Task: estimate the ML-r²SCAN+rVV10 result for amorphous Ti48Ba35Nb17 oxide (remark: a learned potential made the glass).
Answer: density ρ 4.6 g/cm³

Q: What does ML-r²SCAN+rVV10 give for amorphous Si43Co38Zr19 oxide (remark: a learned potential made the glass)?
A: The density ρ is 3.7 g/cm³.

Q: What does ML-r²SCAN+rVV10 give for a-Hf0.28Zr0.28Ta0.27Y0.17O2.05 (remark: a learned potential made the glass)?
A: The density ρ is 7.4 g/cm³.

Task: estimate the ML-r²SCAN+rVV10 result for a-Sn0.11Sb0.2Te0.34Se0.35 (remark: a learned potential made the glass).
Answer: density ρ 5.5 g/cm³

Q: What does ML-r²SCAN+rVV10 give for amorphous aluminum silicon oxynitride (Si/(Al+Si) = 0.49, N/(N+O) = 0.5) (remark: a learned potential made the glass)?
A: The density ρ is 3.0 g/cm³.

Q: What does ML-r²SCAN+rVV10 give for amorphous Hf58Sr23Ta19 oxide (remark: a learned potential made the glass)?
A: The density ρ is 8.0 g/cm³.

Task: estimate the ML-r²SCAN+rVV10 result for a-Mg0.79Sr0.17Si0.04O1.04 (remark: a learned potential made the glass).
Answer: density ρ 3.3 g/cm³

Task: estimate the ML-r²SCAN+rVV10 result for amorphous tantalum yttrium calcium oxynitride (Y/(Ta+Y+Ca) = 0.27, Ca/(Ta+Y+Ca) = 0.2, N/(N+O) = 0.5) (remark: a learned potential made the glass).
Answer: density ρ 7.0 g/cm³

Task: estimate the ML-r²SCAN+rVV10 result for a-Si0.5Sn0.32Ta0.18O2.09 (remark: a learned potential made the glass).
Answer: density ρ 4.5 g/cm³

Task: estimate the ML-r²SCAN+rVV10 result for amorphous C65P16B14Al5 oxide (remark: a learned potential made the glass).
Answer: density ρ 2.6 g/cm³

Q: What does ML-r²SCAN give for a-Co0.05B0.06P0.05H0.84 (remark: a learned potential made the glass)?
A: The density ρ is 3.5 g/cm³.

Q: What does ML-r²SCAN+rVV10 give for a-Sr0.46La0.36Zr0.18O1.36 (remark: a learned potential made the glass)?
A: The density ρ is 5.2 g/cm³.

Q: What does ML-r²SCAN+rVV10 give for a-Ge0.71Si0.19Hf0.1O2 (remark: a learned potential made the glass)?
A: The density ρ is 3.8 g/cm³.

Task: estimate the ML-r²SCAN+rVV10 result for a-Al0.53Y0.2Hf0.19Zr0.08O1.635 (remark: a learned potential made the glass).
Answer: density ρ 5.3 g/cm³

Task: estimate the ML-r²SCAN+rVV10 result for a-Ta0.71Ba0.2Ge0.09O2.155 (remark: a learned potential made the glass).
Answer: density ρ 7.0 g/cm³

Task: estimate the ML-r²SCAN+rVV10 result for a-Ge0.36Sb0.2Te0.44 (remark: a learned potential made the glass).
Answer: density ρ 5.7 g/cm³

Q: What does ML-r²SCAN+rVV10 give for a-Si0.53La0.38Al0.09O1.765 (remark: a learned potential made the glass)?
A: The density ρ is 4.2 g/cm³.

Q: What does ML-r²SCAN give for amorphous Mo0.57Al0.29W0.14 alloy (remark: a learned potential made the glass)?
A: The density ρ is 9.3 g/cm³.

Task: estimate the ML-r²SCAN+rVV10 result for a-Si0.61In0.31Zn0.08O1.765 (remark: a learned potential made the glass).
Answer: density ρ 3.8 g/cm³

Q: What does ML-r²SCAN+rVV10 give for a-Ga0.35Te0.57Se0.08 (remark: a learned potential made the glass)?
A: The density ρ is 5.3 g/cm³.

Q: What does ML-r²SCAN+rVV10 give for amorphous Si63Ti19B18 oxide (remark: a learned potential made the glass)?
A: The density ρ is 2.4 g/cm³.

Q: What does ML-r²SCAN+rVV10 give for a-Te0.61Al0.26Sn0.13O1.87 (remark: a learned potential made the glass)?
A: The density ρ is 5.1 g/cm³.

Task: estimate the ML-r²SCAN+rVV10 result for a-Lu0.33La0.32Al0.24Nb0.11O1.61 (remark: a learned potential made the glass).
Answer: density ρ 6.5 g/cm³

Q: What does ML-r²SCAN+rVV10 give for amorphous Si90Ta10 oxide (remark: a learned potential made the glass)?
A: The density ρ is 2.7 g/cm³.